These calculated values have been blurred a little, so none is exact.

Approximate HSE solute energy within AlN referenced to that within GaN for cadmium substituted for aluminum or gallium at the interface between AlN and the GaN(0001) substrate (2.85×10¹⁴ atoms/cm²): 0.1 eV.
Based on approximate HSE, the energy change on moving from the main interface site to an interstitial site in the interface for interstitial Na at the Si₀.₇₅Ge₀.₂₅/Si(001) interface (1.69×10¹⁴ atoms/cm²) (remark: the alloy is an ordered stand-in) is estimated at -0.05 eV.
Using approximate r²SCAN, we find that the highest saddle-point energy for solute jumps for diffusion of oxygen-site fluorine via oxygen vacancies in LaAlO₃ (lanthanum aluminate) (R3̄c, rhombohedral, q = +3) (remark: The guest and the vacancy have formal charges of one sign, so they may repel, and be kept together only by the definition) is 0.9 eV.
Modelling BaCu₂O₂(100) on a MgBe₂N₂(0001) substrate with approximate r2SCAN+rVV10, one finds that the ideal work of separation (W_sep) is 0.65 J m-2.
If you need the association energy (positive = bound) for neutral defects for a boron–calcium defect pair (B_Al–Ca_Al) in AlN (aluminum nitride), approximate HSE gives 0.7 eV.
In this work, the (0/1-) charge transition level above the VBM for Al vacancy in θ-Al2O3 (C2/m) at the approximate HSE level is 1.51 eV.
Density functional theory with approximate r2SCAN+rVV10 with HSE06 band edges puts the valence band step from PbPo to Na₂S for the Na₂S(111)/PbPo(111) interface at -1.7 eV.
For a system consisting of Bi on Si's site next to N on Si's site in diamond cubic Si (Fd-3m), the approximate HSE association energy (positive = bound) for neutral defects is about 1.99 eV.
For manganese hopping between interstitial positions in C (carbon) (Fd3̄m, diamond-cubic, q = 0, unpaired electrons: 1) (remark: If the spin changes on the way, to 3 unpaired electrons, the barrier in r2SCAN could be as low as 1.38 eV; If the spin changes on the way, to 3 unpaired electrons, the barrier in HSE06 could be as low as 0.82 eV), the Em (3D) at the approximate HSE level of theory is about 0.97 eV.
We consider iron substituted for aluminum or indium at the interface between In₀.₅Al₀.₅As and the InP(001) substrate (1.43×10¹⁴ atoms/cm²), for which the approximate r²SCAN shift in band alignment of In₀.₅Al₀.₅As with respect to InP is about -0.01 eV.
The Schottky barrier to the valence band obtained with approximate r2SCAN with HSE06 band edges for the interface between VGe₂ and ZnO(0001̄) (remark: this method failed its lab check) is about 2.6 eV.
The approximate r2SCAN (VASP, unrelaxed, k points: 2) data give the ΔE_seg (bulk reference) for Ga_Ge at the a-Ti₀.₅₀(Si,Ge)0.50/Si₀.₅Ge₀.₅ contact (plane 4, site 3, 2 Ge + 2 Si neighbours, sample 1) as -0.17 eV.
